Estimates, from a fitted model

# ML-estimated stiffness coefficient C11 [GPa]; ML-estimated Debye temperature [K]
Al0.776Ga0.024Co6.32Se0.88 is 202 375
BaSr2Br3F3 is 81 242
Fe0.8Cr0.2 is 233 466
AlSi2 is 141 511
PrNi2B2Ru is 309 431
Ba3NiV2O9 is 162 391
potassium calcium fluoride fluoroperovskite (space group Pm-3m, No. 221) is 113 419
Ca0.12Mn2.43Fe0.235Al1.98Si3Ni0.235O12 is 308 730
YbCo2B2C is 320 430
VSnF is 118 288
Ca7SiN6 is 159 463
PrGa3As4 is 121 291
GdCl0.56Br0.44O is 149 273
Ni5As4 is 209 345
Cr2LuB2C is 397 521
Sr0.25Ca0.75F2 is 146 460
DyMn2O4 is 216 436
La0.9Sm0.1Sb (space group F-43m, No. 216) is 127 224
Fe0.2375Ni0.7125O is 300 552
Na5BeZn3F13 is 89 371
ScW2 is 282 318
SFe2Al (space group Fm-3m, No. 225) is 238 480
Er0.05Tb0.95 is 69 173
LiAl3 (space group Pm-3m) is 116 513